Estimates, from a fitted model

Columns: ML-estimated band gap [eV]; ML-estimated formation enthalpy [eV/atom]
K₃LiSn₃Se₈: 2.1 -0.88
ordered Al₀.₇₅Ga₁.₂₅Te₃: 1.3 -0.59
Na₀.₀₁Li₀.₉₉GaC₄N₄ (P-43m): 6.8 0.03
Ca₃Ga₂N₄: 2.9 -0.94
CsSbOSe: 2.0 -1.19
Cs₂SnI₄.₉₉Br₁.₀₁: 1.4 -1.13
Ce4SnGeSe3S6: 1.8 -1.76
Zn₀.₁₁Mn₀.₈₉Ga₂Se₄: 2.5 -0.79
Ce₅As₂S₉Br₃: 2.2 -1.79
In₄Fe₂Cu₁₀S₁₃: 1.3 -0.51
KGaSiSe₄: 2.9 -0.93
In₁.₈₈Cr₀.₁₂FeSe₄: 1.1 -0.57
Mg2Hf0.6Si0.4O4: 6.5 -3.33
HfCd₃Se₂Cl₆: 3.1 -1.42
EuK₂Sb₂: 0.59 -0.81
C₀.₀₁Os₀.₉₉P₂: 1.1 -0.54